Rough figures, taken from calculations and perturbed at random

Calculations on S on Si's site next to interstitial O in diamond cubic Si in Fd-3m with approximate HSE06 hybrid DFT yield a transition level above valence band (+2/+1) of 0.44 eV.

With approximate HSE06 hybrid DFT, we obtain for an oxygen divacancy in corundum (Al₂O₃) a binding energy (positive if they attract) (v_O(0) + v_O(+1) → v_O–v_O(+1)) of 0.47 eV.